Formula	Method	Remark	Interfacial work of separation [J m-2]
Fddd TiGe2(010) on Pnma LaAsTe(001)	ML-r2SCAN+rVV10	this method failed a lab check	1.10